ML-r²SCAN gives NbPt8Sc2Si4 (space group Imma, no. 74) an interband imaginary permittivity ε″ at 1.5 eV of 24.2.